Estimates, from a fitted model

# ML-estimated formation energy [eV/atom]; ML-estimated shear modulus [gigapascals]
hexagonal EuGe4 (No. 194) is -0.39 36
PdPb is -0.36 25
Ag3LiSe2 is -0.44 15
K2LuCu6Ir is -0.05 22
FPt2Au is -0.27 38
cubic CrIr6 (No. 221) is -0.10 210
Er0.1Y0.9Pt3 is -0.9 80
Eu2CrO5 is -3.1 58
MoOBr2 is -1.2 17
Ba3IO2Cl is -2.9 16
ScO3 is -2.4 64
LuMgOP is -2.4 69
Tl4SnMo2S8 is -0.57 13
Sn3Rh is -0.36 44
Ho2Te2S is -1.8 27
orthorhombic NaCdCl3 (No. 62) is -1.6 11
Ca2NiMoO6 is -2.5 71
hexagonal Hf5Te3 (No. 193) is -0.73 37
Cu2Hg2SBr6 is -0.50 9
monoclinic CuO5Pb2 (No. 12) is -0.9 37
SiNiCl6 is -1.3 11
CeFO is -4.1 54
Hg3P2 is 0.01 16
TaCd is 0.13 64
MgNaPrSTe2 is -1.5 20
BaNaH3 is -0.51 22
K2MgScF7 is -3.8 33
Mn2Ni is -0.13 67
Ca8Zn3 is -0.15 10
Al2Ni is -0.47 55
orthorhombic BiSBr0.87Cl0.13 (No. 62) is -0.59 13
monoclinic HfSnO4 (No. 13) is -2.9 90